Estimated by a model fitted to DFT

{"compound": "Sc2O3", "space_group": "Ia-3", "system": "Ge migration by the interstitial mechanism, bixbyite, charge +4", "method": "ML-predicted r2SCAN meta-GGA", "migration barrier [eV]": 2}
{"compound": "4H-SiC", "system": "interstitial magnesium diffusion, charge state +2", "method": "estimated r2SCAN meta-GGA", "migration barrier [eV]": 2.46}
{"compound": "α-quartz SiO2", "system": "interstitial sulfur diffusion, charge state +1", "method": "ML-estimated HSE06 hybrid DFT", "migration barrier [eV]": 0.84}
{"compound": "zincblende GaP", "system": "interstitial arsenic diffusion, charge state -1", "method": "ML-estimated r2SCAN meta-GGA", "migration barrier [eV]": 0.82}
{"compound": "CaF2", "space_group": "Fm-3m", "system": "S migration by the interstitial mechanism, fluorite-type, charge 0", "method": "ML-HSE06 hybrid DFT", "migration barrier [eV]": 0.69}
{"compound": "orthorhombic Si2N2O", "system": "interstitial phosphorus diffusion, charge state +3", "method": "estimated HSE06 hybrid DFT", "migration barrier [eV]": 1.49}
{"compound": "α-quartz GeO2", "system": "interstitial tungsten diffusion, charge state +6", "method": "estimated r2SCAN meta-GGA", "migration barrier [eV]": 1.68}
{"compound": "C54 TiSi2", "system": "vacancy-mediated beryllium diffusion on the titanium sublattice", "method": "surrogate r2SCAN meta-GGA", "migration barrier [eV]": 3.37}
{"compound": "bulk 2H-WS2", "system": "interstitial calcium diffusion, charge state +2", "method": "estimated HSE06 hybrid DFT", "migration barrier [eV]": 1.29}
{"compound": "Ge", "space_group": "Fd-3m", "system": "Cd migration by the vacancy mechanism, diamond-cubic, on Ge's site, paired with a vacancy of Ge, charge -2", "method": "surrogate r2SCAN meta-GGA", "migration barrier [eV]": 1.25}
{"compound": "wurtzite GaN", "system": "interstitial arsenic diffusion, charge state +1", "method": "estimated HSE06 hybrid DFT", "migration barrier [eV]": 0.98}
{"compound": "ordered ferroelectric Hf0.5Zr0.5O2", "system": "interstitial silicon diffusion, charge state 0", "method": "ML-predicted r2SCAN meta-GGA", "migration barrier [eV]": 1.26}
{"compound": "zincblende AlAs", "system": "interstitial germanium diffusion, charge state +1", "method": "ML-estimated r2SCAN meta-GGA", "migration barrier [eV]": 1.16}
{"compound": "wurtzite ZnO", "system": "interstitial bromine diffusion, charge state +3", "method": "estimated r2SCAN meta-GGA", "migration barrier [eV]": 0.9}
{"compound": "ZnTe", "space_group": "F-43m", "system": "Re migration by the vacancy mechanism, zinc-blende, on Zn's site, paired with a vacancy of Zn, charge +1", "method": "surrogate r2SCAN meta-GGA", "migration barrier [eV]": 1.86}
{"compound": "fcc Ag", "system": "vacancy-mediated magnesium diffusion on the silver sublattice", "method": "ML-r2SCAN meta-GGA", "migration barrier [eV]": 0.72}
{"compound": "zincblende ZnSe", "system": "vacancy-mediated zirconium diffusion on the zinc sublattice, charge state 0", "method": "ML-estimated r2SCAN meta-GGA", "migration barrier [eV]": 1.59}
{"compound": "zincblende InP", "system": "interstitial barium diffusion, charge state +2", "method": "ML-estimated HSE06 hybrid DFT", "migration barrier [eV]": 1.26}
{"compound": "rhombohedral AlLaO3", "system": "interstitial bromine diffusion, charge state +3", "method": "ML-predicted r2SCAN meta-GGA", "migration barrier [eV]": 1.77}
{"compound": "anatase TiO2", "system": "interstitial germanium diffusion, charge state 0", "method": "ML-estimated HSE06 hybrid DFT", "migration barrier [eV]": 1.03}
{"compound": "zincblende CdTe", "system": "vacancy-mediated tungsten diffusion on the cadmium sublattice, charge state +2", "method": "surrogate r2SCAN meta-GGA", "migration barrier [eV]": 1.82}
{"compound": "Al2O3", "space_group": "R-3c", "system": "Sr migration by the vacancy mechanism, corundum, on Al's site, paired with a vacancy of Al, charge -4", "method": "surrogate r2SCAN meta-GGA", "migration barrier [eV]": 2.68}
{"compound": "polar orthorhombic HfO2", "system": "interstitial tellurium diffusion, charge state +6", "method": "ML-predicted HSE06 hybrid DFT", "migration barrier [eV]": 2.82}
{"compound": "C", "space_group": "Fd-3m", "system": "O migration by the vacancy mechanism, diamond-cubic, on C's site, paired with a vacancy of C, charge 0", "method": "surrogate r2SCAN meta-GGA", "migration barrier [eV]": 6.27}
{"compound": "Y2O3", "space_group": "Ia-3", "system": "Nb migration by the interstitial mechanism, bixbyite, charge +3", "method": "surrogate r2SCAN meta-GGA", "migration barrier [eV]": 1.89}
{"compound": "zincblende BAs", "system": "interstitial bromine diffusion, charge state -1", "method": "surrogate HSE06 hybrid DFT", "migration barrier [eV]": 1.36}
{"compound": "β-Si3N4", "system": "interstitial vanadium diffusion, charge state +1", "method": "ML-estimated HSE06 hybrid DFT", "migration barrier [eV]": 0.64}
{"compound": "NiSi2", "space_group": "Fm-3m", "system": "F migration by the vacancy mechanism, fluorite-type, on Si's site, paired with a vacancy of Si", "method": "estimated r2SCAN meta-GGA", "migration barrier [eV]": 1.64}
{"compound": "SnO", "space_group": "P4/nmm", "system": "Mo migration by the interstitial mechanism, tetragonal, charge +2", "method": "surrogate r2SCAN meta-GGA", "migration barrier [eV]": 0.89}
{"compound": "zincblende GaAs", "system": "interstitial hafnium diffusion, charge state +2", "method": "surrogate r2SCAN meta-GGA", "migration barrier [eV]": 1.78}
{"compound": "orthorhombic YF3", "system": "interstitial gold diffusion, charge state -1", "method": "estimated r2SCAN meta-GGA", "migration barrier [eV]": 0.94}
{"compound": "wurtzite AlN", "system": "vacancy-mediated phosphorus diffusion on the nitrogen sublattice, charge state -1", "method": "ML-predicted HSE06 hybrid DFT", "migration barrier [eV]": 4.96}